ML-HSE06 + spin-orbit coupling gives the Si/Al₀.₁₂₅In₀.₈₇₅P heterojunction on GaAs(001) (remark: this method failed a lab check) a VBO (Si relative to In₀.₈₇₅Al₀.₁₂₅P) of 0.2 eV.

ML-HSE06 + spin-orbit coupling predicts that the Ga₀.₆₂₅Al₀.₃₇₅As/In₀.₇₅Ga₀.₂₅As₀.₂₅P₀.₇₅ heterojunction on In₀.₈₁₂₅Al₀.₁₈₇₅As(001) (remark: this method failed a lab check) has a VBO (Al₀.₃₇₅Ga₀.₆₂₅As relative to In₀.₇₅Ga₀.₂₅As₀.₂₅P₀.₇₅) of 0.2 eV.

ML-HSE06 + spin-orbit coupling gives the In₀.₃₁₂₅Al₀.₆₈₇₅As₀.₅Sb₀.₅/In₀.₅₆₂₅Al₀.₄₃₇₅As₀.₉₃₇₅P₀.₀₆₂₅ heterojunction on In₀.₆₂₅Ga₀.₃₇₅P(001) (remark: this method failed a lab check) a VBO (In₀.₃₁₂₅Al₀.₆₈₇₅As₀.₅Sb₀.₅ relative to In₀.₅₆₂₅Al₀.₄₃₇₅As₀.₉₃₇₅P₀.₀₆₂₅) of 0.6 eV.

ML-HSE06 + spin-orbit coupling predicts that the Zn₀.₆₂₅Mg₀.₃₇₅O/GaN heterojunction on GaN(0001) (remark: this method failed a lab check) has a VBO (Mg₀.₃₇₅Zn₀.₆₂₅O relative to GaN) of -0.3 eV.